amorphous TaSmO4/GaN | ML-r²SCAN with hybrid band edges (remark: a learned potential made the glass; this method failed a lab check; 4f levels left out) | conduction band offset (TaSmO4 relative to GaN): 1.62 eV